# Approximate values from a learned model for known or invented materials

Task: estimate the ML-r²SCAN result for the (0001) surface of VRh3 [P63/mmc].
Answer: surface energy γ 2.46 J m-2

Q: What does ML-r²SCAN give for a (20-1) slab of Ti16O31 [C2/m, no. 12]?
A: The surface energy γ is 0.88 J m-2.

Q: What does ML-r²SCAN give for the (11-21) surface of SmGa2 [P6/mmm]?
A: The surface energy γ is 1.30 J m-2.

Q: What does ML-r2SCAN+rVV10 give for a (01-12) slab of Mo6TeBr3Cl7 [R32, no. 155]?
A: The surface energy γ is 0.28 J m-2.